Machine-learning estimates for materials that may not exist:

| Compound | Symmetry | Case | Theory | Remark | Result |
|---|---|---|---|---|---|
| Mg17ZnAg15Au7 | P4/mmm | - | ML-r²SCAN | - | C_abs/V of a small sphere in water (400–700 nm) 14.9 μm²/μm³ |
| ordered Y4Sn2.5Ge0.5 | I-4 | - | ML-r²SCAN | - | ε_1 at 633 nm 2.0 |
| CaNiIrIn2 | I-4m2 | - | ML-r²SCAN | - | imaginary part of the dielectric constant due to interband transitions at 3 eV 8.7 |
| Ni4AlC2 | Cmcm | - | ML-r²SCAN | - | ρλ product along the least favorable axis 24.8 ×10⁻¹⁶ Ω m² |
| Y8GeSe3C3 | R-3m | - | ML-r²SCAN | - | R(650 nm) 35.4 % |
| NpTeO6 | R-3 | - | ML-r²SCAN and PBEsol+U | - | vibrational frequency with the highest IR intensity 612 cm-1 |
| CrNi4 | Cmmm | - | ML-r²SCAN+rVV10 | - | ferromagnetic stabilization energy relative to the lowest competing magnetic order -18 meV per magnetic atom |
| NiZnBr2 | P63/mmc | - | ML-r²SCAN | - | atomisation energy per atom including spin-orbit effects 2.64 eV atom⁻¹ |
| Sr4CuIn3 | P4/mmm | - | ML-r²SCAN | - | imaginary part of the dielectric constant due to interband transitions at 0.75 eV 29.6 |
| Hf2Zr2CuRh | R-3m | - | ML-r²SCAN | - | elastic tensor component C33 186 GPa |
| Rb2ZnH4 | Pnma | Dy_Zn center | ML-r²SCAN with HSE06 band edges | further charges may be stable; 4f levels left out | (+1/0) CTL below the CBM 1.38 eV |
| CaAg4Si2 | Cmmm | - | ML-r²SCAN | - | modulus of elasticity 95 GPa |
| TlGaAlSb3 | P1 | - | ML-r²SCAN+rVV10 and r²SCAN | - | electron-polaron binding energy E_b 1 meV |
| marcasite-type OsSb2(010) grown on trigonal HfSe2(0001) | - | - | ML-r²SCAN+rVV10 | - | interface dipole barrier -0.28 eV |
| CuPdZr2F11 | P-6m2 | - | ML-r²SCAN | - | ferromagnetic stabilization energy relative to the lowest competing magnetic order -4 meV per magnetic atom |
| LaCu3O6 | R-3 | at 300 K | ML-r²SCAN | - | lattice contribution to the thermal conductivity with 100 nm grains 3.80 W/m·K |